A fitted model's guesses (not first-principles results).

Formula, Method, Remark, Result
a-SiO2/a-HfO2 interface with Al–La oxide interlayer (cation ratio 50:50), ML-r2SCAN, a learned potential made the glass; this method failed a lab check; the HfO2 is largely crystalline, Vt shift -0.351 V
"P63/mmc Zr(0001) on Fm-3m GeTe(100), fit 2", ML-r2SCAN+rVV10, this method failed a lab check, ideal work of separation (W_sep) 2.67 J m⁻²